Crystal	Method	Remark	Electron barrier from the first layer into the second [eV]
interface of In0.125Al0.875As0.5Sb0.5 with InxAl1−xP (x = 0.0625), strained to GaAs (110)	ML-HSE06+SOC	this method failed a lab check	0.08